Q: What does ML-r²SCAN+rVV10 with HSE06 band edges give for the hexagonal ZnO (0001)A/rhombohedral Sb2Te3 (0001) heterojunction?
A: The VBO (ZnO relative to Sb2Te3) is -1.93 eV.

Q: What does ML-r²SCAN+rVV10 with HSE06 band edges give for P3m1 CuScS2(11-20) on Fd-3m Ge(110)?
A: The VBO (CuScS2 relative to Ge) is -1.09 eV.

Task: estimate the ML-r²SCAN+rVV10 with HSE06 band edges result for the tetragonal SrO2 (001)/rhombohedral Cr2O3 (0001) heterojunction, coincidence cell 2.
Answer: VBO (SrO2 relative to Cr2O3) -0.09 eV

Task: estimate the ML-r²SCAN+rVV10 with HSE06 band edges result for the orthorhombic CaTiO3 (100)/orthorhombic K2PtS2 (011) heterojunction.
Answer: VBO (CaTiO3 relative to K2PtS2) -2.80 eV

Task: estimate the ML-r²SCAN+rVV10 with HSE06 band edges result for the hexagonal K3As (10-10)/rhombohedral CdCN2 (11-20) heterojunction.
Answer: VBO (K3As relative to CdCN2) 1.59 eV

Q: What does ML-r²SCAN+rVV10 with HSE06 band edges give for the cubic Ca3PN (110)/cubic GaAs (100) heterojunction?
A: The VBO (Ca3PN relative to GaAs) is -0.06 eV.

Task: estimate the ML-r²SCAN+rVV10 with HSE06 band edges result for the tetragonal SnO (001)/tetragonal SnO2 (101) heterojunction.
Answer: VBO (SnO relative to SnO2) 2.82 eV

Task: estimate the ML-r²SCAN+rVV10 with HSE06 band edges result for the rhombohedral RbTbSe2 (0001)/tetragonal LaOF (001) heterojunction, coincidence cell 3 (remark: 4f levels left out).
Answer: VBO (RbTbSe2 relative to LaOF) 4.84 eV

Q: What does ML-r²SCAN+rVV10 with HSE06 band edges give for the monoclinic ScAl3N4 (010) [wurtzite (11-20)]/tetragonal Cs2HgO2 (110) heterojunction?
A: The VBO (ScAl3N4 relative to Cs2HgO2) is 0.71 eV.

Q: What does ML-r²SCAN+rVV10 with HSE06 band edges give for the monoclinic LuNbO4 (010)/monoclinic ScTaO4 (010) heterojunction?
A: The VBO (LuNbO4 relative to ScTaO4) is -0.14 eV.

Task: estimate the ML-r²SCAN+rVV10 with HSE06 band edges result for Fdd2 PtF4(100) on I-43d Bi4Si3O12(110).
Answer: VBO (PtF4 relative to Bi4Si3O12) -0.89 eV

Task: estimate the ML-r²SCAN+rVV10 with HSE06 band edges result for the orthorhombic CaSO4 (100)/tetragonal Ga2AsP (100) [zincblende (110)] heterojunction.
Answer: VBO (CaSO4 relative to Ga2AsP) -3.96 eV

Task: estimate the ML-r²SCAN+rVV10 with HSE06 band edges result for the cubic CaF2 (110)/cubic HfO2 (110) heterojunction.
Answer: VBO (CaF2 relative to HfO2) -3.27 eV

Task: estimate the ML-r²SCAN+rVV10 with HSE06 band edges result for the cubic GaN (110)/cubic InP (110) heterojunction.
Answer: VBO (GaN relative to InP) -1.13 eV

Q: What does ML-r²SCAN+rVV10 with HSE06 band edges give for R-3c Ga2O3(10-11) on Cmcm InI(111)?
A: The VBO (Ga2O3 relative to InI) is -3.78 eV.

Task: estimate the ML-r²SCAN+rVV10 with HSE06 band edges result for the monoclinic Bi2Ti4O11 (100)/monoclinic BiVO4 (010) heterojunction.
Answer: VBO (Bi2Ti4O11 relative to BiVO4) 0.24 eV

Task: estimate the ML-r²SCAN+rVV10 with HSE06 band edges result for the trigonal CaI2 (0001)/cubic SnTe (100) heterojunction, coincidence cell 2.
Answer: VBO (CaI2 relative to SnTe) -2.88 eV

Task: estimate the ML-r²SCAN+rVV10 with HSE06 band edges result for the hexagonal BN (0001)/orthorhombic InPO4 (010) heterojunction.
Answer: VBO (BN relative to InPO4) 3.06 eV

Q: What does ML-r²SCAN+rVV10 with HSE06 band edges give for the SiC (111)B (F-43m)/cubic SrZrO3 (100) heterojunction?
A: The VBO (SiC relative to SrZrO3) is 1.52 eV.

Q: What does ML-r²SCAN+rVV10 with HSE06 band edges give for the orthorhombic Ag2BaSnS4 (010)/rhombohedral ZnSnF6 (01-12) heterojunction?
A: The VBO (Ag2BaSnS4 relative to ZnSnF6) is 5.41 eV.

Task: estimate the ML-r²SCAN+rVV10 with HSE06 band edges result for Fm-3m BaTe(100) on R3c BiAlO3(11-20).
Answer: VBO (BaTe relative to BiAlO3) 2.09 eV

Q: What does ML-r²SCAN+rVV10 with HSE06 band edges give for the monoclinic Te2O5 (001)/cubic Th3P4 (110) heterojunction?
A: The VBO (Te2O5 relative to Th3P4) is -2.48 eV.

Task: estimate the ML-r²SCAN+rVV10 with HSE06 band edges result for the orthorhombic PbCl2 (001)/orthorhombic Ag2BaSnSe4 (001) heterojunction.
Answer: VBO (PbCl2 relative to Ag2BaSnSe4) -2.85 eV

Task: estimate the ML-r²SCAN+rVV10 with HSE06 band edges result for Pna21 BeSiN2(010) on F-43m AlAs(110).
Answer: VBO (BeSiN2 relative to AlAs) -2.14 eV